{"formula": "BrGaHP", "sg": "R3", "xc": "ML-r2SCAN+rVV10", "crystal density [g/cm^3]": 3.42}
{"formula": "Pm2Sc3SnTl", "sg": "R3m", "xc": "ML-DFT-r2SCAN", "crystal density [g/cm^3]": 6.81}